According to ML-r²SCAN with HSE06 band edges, the SrSi/SiGe(100) metal-semiconductor junction (remark: this method failed a lab check) has an electron barrier of 0.60 eV. According to ML-r²SCAN with HSE06 band edges, the HfNi$_2$Ga/Si(110) metal-semiconductor junction (remark: this method failed a lab check) has an electron barrier of 0.43 eV. At the ML-r²SCAN with HSE06 band edges level, the Hf$_4$CuSi$_4$/4H-SiC(0001) metal-semiconductor junction (remark: this method failed a lab check) shows an electron barrier of 1.01 eV. According to ML-r²SCAN with HSE06 band edges, the Pt$_3$Ga/InAlAs$_2$(110) metal-semiconductor junction (remark: this method failed a lab check) has an electron barrier of 0.61 eV. According to ML-r²SCAN with HSE06 band edges, the FeGe/Si(100) metal-semiconductor junction, with Sb segregated at the interface (remark: this method failed a lab check) has an electron barrier of 0.36 eV. According to ML-r²SCAN with HSE06 band edges, the Mo$_8$P$_5$/Ga$_2$AsSb(001) metal-semiconductor junction (remark: this method failed a lab check) has an electron barrier of 0.20 eV. At the ML-r²SCAN with HSE06 band edges level, the NiAl/4H-SiC(000$\bar{1}$) metal-semiconductor junction (remark: this method failed a lab check) shows an electron barrier of 1.49 eV. According to ML-r²SCAN with HSE06 band edges, the MgRh/c-BN(110) metal-semiconductor junction (remark: this method failed a lab check) has an electron barrier of 2.69 eV. According to ML-r²SCAN with HSE06 band edges, YCu2 on O-terminated diamond(111) (remark: this method failed a lab check) has an electron barrier of 4.45 eV. At the ML-r²SCAN with HSE06 band edges level, VPd3 on ZnO(000-1) (remark: this method failed a lab check) shows an electron barrier of 0.30 eV. According to ML-r²SCAN with HSE06 band edges, the Mo$_3$Os/6H-SiC(000$\bar{1}$) metal-semiconductor junction (remark: this method failed a lab check) has an electron barrier of 1.06 eV. According to ML-r²SCAN with HSE06 band edges, the TaPt$_3$/3C-SiC(110) metal-semiconductor junction (remark: this method failed a lab check) has an electron barrier of 0.67 eV. According to ML-r²SCAN with HSE06 band edges, the RhPb$_2$/GaP(100) metal-semiconductor junction (remark: this method failed a lab check) has an electron barrier of 1.35 eV. According to ML-r²SCAN with HSE06 band edges, the TiSi$_2$/O-terminated diamond(100) metal-semiconductor junction (remark: this method failed a lab check) has an electron barrier of 3.09 eV. According to ML-r²SCAN with HSE06 band edges, the WB/GaN(0001) metal-semiconductor junction (remark: this method failed a lab check) has an electron barrier of 1.36 eV. According to ML-r²SCAN with HSE06 band edges, the LaGe/Ge(110) metal-semiconductor junction (remark: this method failed a lab check) has an electron barrier of 0.61 eV.